Surrogate-model predictions for real and hypothetical materials (not simulated directly)

| Compound | Symmetry | System | Method | Remark | (1+/0) charge transition level above the VBM [eV] |
|---|---|---|---|---|---|
| Cr1 Cu2 Ga1 O4 | P-3m1 | Ga_Cu | ML-r2SCAN with HSE06 band edges | further charges may be stable | 1.2 |
| double perovskite Sr2InTaO6 | - | Ta_In | ML-r2SCAN with HSE06 band edges | further charges may be stable | 5.0 |
| hafnium nickel stannide (HfNiSn) | F-43m | H_i | ML-r2SCAN with HSE06 band edges | further charges may be stable | 0.4 |
| Li1 N4 Re1 Sr2 | P21/m | Sr_Li | ML-r2SCAN with HSE06 band edges | further charges may be stable | 2.8 |